Estimates for ideal, clean interfaces

Task: estimate the ML-estimated r²SCAN+rVV10 result for Pmmn TaNi3(010) on Pnnm CaCl2(010) (remark: this method failed a lab check: work of separation).
Answer: work of separation W$_{sep}$ 0.95 J m⁻²

Task: estimate the ML-estimated r²SCAN+rVV10 result for P4/mmm MnIr(112) on Pnma NiGe(101).
Answer: work of separation W$_{sep}$ 3.63 J m⁻²